ML-r2SCAN+rVV10 predicts that the Sn (100)/BiOBr monolayer contact has a Wad (unrelaxed) of 0.28 J m-2.

ML-r2SCAN+rVV10 gives the NiSi2 (111)/WSe2 monolayer contact a Wad (unrelaxed) of 0.36 J m-2.

ML-r2SCAN+rVV10 predicts that monolayer MoS2 on TiS2 has a Wad (unrelaxed) of 0.28 J m-2.

ML-r2SCAN+rVV10 gives monolayer MoSe2 on TaS2 a Wad (unrelaxed) of 0.35 J m-2.

ML-r2SCAN+rVV10 gives the NiTe2/MoSi2N4 monolayer contact a Wad (unrelaxed) of 0.29 J m-2.

ML-r2SCAN+rVV10 gives the TiTe2/PbI2 monolayer contact a Wad (unrelaxed) of 0.20 J m-2.

ML-r2SCAN+rVV10 gives the Au (111)/SnS2 monolayer contact a Wad (unrelaxed) of 0.62 J m-2.

ML-r2SCAN+rVV10 predicts that the IrO2 (110)/WSi2N4 monolayer contact has a Wad (unrelaxed) of 0.55 J m-2.

ML-r2SCAN+rVV10 predicts that the Pt3Sn (111)/ZrSe2 monolayer contact has a Wad (unrelaxed) of 0.99 J m-2.

ML-r2SCAN+rVV10 predicts that monolayer SnSe on As(0001) has a Wad (unrelaxed) of 0.37 J m-2.

ML-r2SCAN+rVV10 gives monolayer MoS2 on Pd(111) a Wad (unrelaxed) of 1.46 J m-2.

ML-r2SCAN+rVV10 predicts that the Os (10-10)/WSSe monolayer (S side down) contact has a Wad (unrelaxed) of 1.57 J m-2.

ML-r2SCAN+rVV10 gives the Pt (111)/GaS monolayer contact a Wad (unrelaxed) of 0.82 J m-2.

ML-r2SCAN+rVV10 predicts that the Ag (111)/antimonene monolayer contact has a Wad (unrelaxed) of 0.90 J m-2.

ML-r2SCAN+rVV10 gives the Rh (110)/TiS3 monolayer contact a Wad (unrelaxed) of 3.07 J m-2.

ML-r2SCAN+rVV10 predicts that the Pt (111)/GeS monolayer contact has a Wad (unrelaxed) of 2.30 J m-2.